Estimated by a model fitted to DFT

monoclinic ZrO2 (P21/c), Ga on Zr's site next to W on Zr's site by ML-predicted HSE06 (remark: shallow levels aren't counted) => transition level above valence band (+1/0) 3.24 eV
monoclinic HfO2 (P21/c), N on O's site next to a vacancy of Hf by ML-estimated HSE06 => binding energy (positive if they attract) (N_O(+3) + v_Hf(0) → N_O–v_Hf(+3)) 5.97 eV
zinc-blende silicon carbide, Cl-H pair (Cl_C–H_i) by ML-estimated HSE06 => binding energy (positive if they attract) (between neutral defects) 2.45 eV
sapphire (aluminium oxide), Cd-vacancy pair (Cd_Al–V_Al) by surrogate HSE06 => binding energy (positive if they attract) (Cd_Al(0) + v_Al(+2) → Cd_Al–v_Al(+2)) 0.55 eV
diamond cubic silicon (Fd-3m, No. 227), Cu-Cu pair (Cu_Si–Cu_i) by ML-HSE06 => binding energy (positive if they attract) (Cu_Si(-1) + Cu_i(+1) → Cu_Si–Cu_i(0)) 1.09 eV
wurtzite GaN (P63mc), F on N's site next to interstitial Na by ML-estimated HSE06 (remark: shallow levels aren't counted) => transition level above valence band (+3/+1) 1.96 eV